| Formula | Symmetry | Functional | Resistivity ρ at 300 K [μΩ·cm] |
|---|---|---|---|
| Ti16Se3Br2N2O3 | R3m, no. 160 | ML-r2SCAN meta-GGA | 123 |
| Ir4CuSc | Cmmm, no. 65 | ML-r2SCAN meta-GGA | 28.7 |
| GeSiSe3 | R3m, no. 160 | ML-GGA-PBEsol | 49 |
| Pt5Te6 | R-3m, no. 166 | ML-r2SCAN meta-GGA | 24.8 |
| V2Ti3Ta | R3m, no. 160 | ML-GGA-PBEsol | 160 |
| Zn2Rh | I4/mmm | ML-r2SCAN meta-GGA | 7.0 |
| Y8N5 | P-4m2 | ML-r2SCAN meta-GGA | 42.8 |
| Pt2Zr | I4/mmm, no. 139 | ML-r2SCAN meta-GGA | 12.7 |
| CrLuB4 | Pbam, no. 55 | ML-r2SCAN meta-GGA | 44.7 |
| Sr2YZn6 | P6/mmm | ML-GGA-PBEsol | 33.2 |
| Pd4Tc5Ti2 | C2/m, no. 12 | ML-r2SCAN meta-GGA | 50 |
| Zn3Pd4Zr | R-3m, no. 166 | ML-r2SCAN meta-GGA | 34.2 |
| Fe6Zn2CN | P4/mmm | ML-r2SCAN meta-GGA | 56 |
| NdOSi2 | Cmcm, no. 63 | ML-r2SCAN meta-GGA | 28.8 |
| RhNi3Co4Mn6 | Pmn21, no. 31 | ML-r2SCAN meta-GGA | 24.0 |
| Y2Al3Ge2 | Fmm2 | ML-r2SCAN meta-GGA | 21.7 |
| Au2TiHfC | Pc, no. 7 | ML-GGA-PBEsol | 29.3 |
| AgAuRu2Se5 | P63mc | ML-r2SCAN meta-GGA | 162 |
| Sc3Si4Ni5F4 | Cccm, no. 66 | ML-GGA-PBEsol | 42.4 |
| Sn4Ni8TiHf3 | Fm-3m, no. 225 | ML-PBEsol + spin-orbit coupling | 75 |
| AlPtMg2B8 | P6/mmm, no. 191 | ML-GGA-PBEsol | 13.4 |
| MnRb5 | P-62m | ML-GGA-PBEsol | 23.0 |
| VGaSc2N2 | P63/mmc, no. 194 | ML-r2SCAN meta-GGA | 55 |
| Ni6La2B | R-3m, no. 166 | ML-r2SCAN meta-GGA | 38.3 |